Estimates from a network trained on simulations for possibly hypothetical materials (not first-principles results)

| Formula | Space group | Method | Electronic polarisability [Å³ per formula unit] |
|---|---|---|---|
| HgSrMn2O6 | P63/mmc | ML-HSE06 | 18 |